Properties predicted by machine learning for known or invented materials (not calculations).

With ML-r²SCAN, quasi-harmonic to first order, we obtain for SrY2In6 [I41/amd] a mean linear thermal expansion coefficient at 300 K from r2SCAN of 16.9 ppm/K. With ML-r²SCAN+rVV10 with HSE06 band edges, we obtain for NaCl-type NaI (100) grown on cubic ZnSe (100) a valence band lineup (NaI measured from ZnSe) of -1.08 eV. With ML-r²SCAN+rVV10, we obtain for a (101)-oriented KTaN2 surface [Pmmn, no. 59] a surface energy of 1.10 J/m2. With ML-r²SCAN+rVV10, we obtain for LiYS2 [Pmmn] a compression modulus of 56 GPa. With ML-r²SCAN+rVV10 with HSE06 band edges, we obtain for the W (110)–BaO (110) interface an n-type SBH of -0.02 eV. With ML-DFT-r2SCAN, we obtain for a (110)-oriented HfMo surface [Pm-3m, no. 221] a workfunction of 4.44 eV. With ML-r²SCAN+rVV10, we obtain for amorphous Ti96Sc4 oxynitride with 72% N (remark: a learned potential made the glass) a ΔEf of -2.05 eV per atom. Calculations on Rb4K2Ni2O5 [C2/m, no. 12] with ML-r²SCAN+U yield a valence-band hole effective mass of 26.9 mₑ. Calculations on UCo4C4 [P42/nmc, no. 137] with ML-DFT-r2SCAN yield an E_f of 0.05 eV per atom. Calculations on the (31-1) surface of TiV8 [C2/m] with ML-DFT-r2SCAN yield a workfunction of 4.50 eV. Calculations on V3Mo4O18 [C2, no. 5] with ML-DFT-r2SCAN yield an εs of 14.2. Calculations on Np8SiSe3S3 [R-3m, no. 166] with ML-DFT-HSE06 yield a predicted band gap of 0.00 eV. With ML-DFT-r2SCAN, we obtain for a neutral Ca vacancy in La3CaN8 [R3m] (Ca-rich) an E_form of 3.52 eV. Calculations on a (001)-oriented TbNiB2 surface [Pnma, no. 62] with ML-DFT-r2SCAN yield a surface energy of 2.03 J/m2. With ML-DFT-r2SCAN, we obtain for glassy Fe0.52Co0.32Zr0.16 (remark: a learned potential made the glass) a ΔEf of 0.01 eV per atom. With ML-DFT-PBEsol, we obtain for a (10-17)-oriented TaAu2 surface [R-3m, no. 166] a workfunction of 4.79 eV. With ML-DFT-r2SCAN, we obtain for CaPdIn3 [Pnma, no. 62] a compression modulus of 63 GPa. Calculations on PdCuGa2 [Fm-3m] with ML-DFT-r2SCAN yield a rigidity modulus of 21.9 GPa. Calculations on Gd on La's site in LaVO4 [I41/amd] (in the growth that favours it most) with ML-r²SCAN with HSE06 band edges (remark: further charges may be stable) yield a defect formation energy with EF halfway between the VBM and CBM of -0.05 eV. With an ML model of a dielectric-dependent hybrid+SOC, we obtain for the PbTi0.75Zr0.25O3/Pb0.5Sr0.5HfO3 heterojunction, (001) orientation, at the in-plane lattice constant of BaSn0.25Ti0.75O3 (remark: this method failed a lab check) a conduction band lineup (Sr0.5Pb0.5HfO3 measured from PbZr0.25Ti0.75O3) of 1.49 eV. With ML-r²SCAN+rVV10, we obtain for Fe(110) on Ti-ended TiB2(0001) (aluminium diboride structure) (remark: this method failed a lab check) a work of separation (WoS) of 5.10 J/m2. Calculations on a (111)-oriented TaRh surface [Pm-3m, no. 221] with ML-DFT-r2SCAN yield a workfunction of 4.11 eV. With an ML model of a dielectric-dependent hybrid+SOC, we obtain for the Ag0.5K0.5NbO3/KNb0.5Ta0.5O3 heterojunction, (001) orientation, at the in-plane lattice constant of SrTiO3 (remark: this method failed a lab check) a valence band lineup (K0.5Ag0.5NbO3 measured from KTa0.5Nb0.5O3) of 0.62 eV. With ML-DFT-r2SCAN, we obtain for the TiAl/Ge (001) contact an areal energy density of the interface of 0.44 J/m2. Calculations on a neutral missing Nb atom in YNb2Sn2C2 [P21/m, no. 11] (Nb-rich limit) with ML-DFT-r2SCAN yield an E_form of 3.93 eV. With ML-r²SCAN+rVV10 with HSE06 band edges, we obtain for I41/amd YSi2(001) on P-62m SrP(10-10) (remark: this method failed a lab check) an n-type SBH of 0.39 eV. With ML-r²SCAN with HSE06 band edges, we obtain for N at an interstitial site in BaLa2ZnS5 [I4/mcm, no. 140] (in the growth regime where the defect forms most readily) (remark: further charges may be stable) a defect formation energy with EF halfway between the VBM and CBM of 3.30 eV. With ML-r²SCAN+rVV10, we obtain for InCr5Se8 [F-43m, no. 216] an E_f of -0.79 eV per atom. With ML-r²SCAN with hybrid band edges, we obtain for the 3C-SiC/a-Si0.8Ta0.2O2.1 interface (remark: a learned potential made the glass; this method failed a lab check) a conduction band lineup (Si0.8Ta0.2O2.1 measured from 3C-SiC) of 2.67 eV. With ML-DFT-r2SCAN, we obtain for BaBi2O6 [P-31m, no. 162] an orientation-averaged linear expansion coefficient α(300 K) of 6.5 ppm/K. With ML-DFT-HSE06, we obtain for Li3Zn4Cd2Ga3Se12 [P1] a predicted band gap of 2.54 eV. Calculations on the GaN/a-Be0.9B0.1O0.64N0.27 interface with ML-r²SCAN with hybrid band edges (remark: a learned potential made the glass; this method failed a lab check) yield a conduction band lineup (Be0.9B0.1O0.64N0.27 measured from GaN) of 2.88 eV.